Estimated by a model fitted to DFT

We ran surrogate hybrid DFT (HSE06) on W on Ga's site next to a vacancy of Ga in zinc-blende GaP (space group F-43m) (remark: shallow levels aren't counted) and found that its (0/-) defect level below the bottom of the conduction band is 1.69 eV. When the Te–C complex (Te(O)–Cᵢ) in monoclinic HfO₂ is calculated with ML-predicted hybrid DFT (HSE06), the binding energy for Te(O)⁰ + Cᵢ⁴⁺ -> (Te(O)–Cᵢ)⁴⁺ (isolated defects minus complex) is 1.08 eV. We ran estimated hybrid DFT (HSE06) on B on Ge's site next to Pt on Si's site in zinc-blende SiGe (space group F-43m) (an ordered alloy) and found that its binding energy for B(Ge)⁻ + Pt(Si)⁰ -> (B(Ge)–Pt(Si))⁻ (isolated defects minus complex) is 0.13 eV. When the Al–K complex (AlIn–KIn) in InP is calculated with surrogate hybrid DFT (HSE06), the binding energy for neutral defects (isolated defects minus complex) is 0.37 eV. When Hf hopping between interstitial positions in CdTe (4+ charge state) is calculated with ML-estimated DFT (r2SCAN), the migration barrier is 1.4 eV. When the Sr–H complex (Sr(Si)–Hᵢ) in alpha-quartz SiO₂ (space group P3₂21) is calculated with ML-estimated hybrid DFT (HSE06), the binding energy for Sr(Si)⁻ + Hᵢ⁺ -> (Sr(Si)–Hᵢ)⁰ (isolated defects minus complex) is 2.88 eV. We ran estimated hybrid DFT (HSE06) on the Y–vacancy complex (YW–VW) in 2H-WS₂ (remark: shallow levels aren't counted) and found that its (-/2-) defect level above the top of the valence band is 0.77 eV. We ran ML-estimated DFT (r2SCAN) on W hopping between interstitial positions in monoclinic ZrO₂ (space group P2₁/c) (neutral charge state) and found that its migration barrier is 2.74 eV.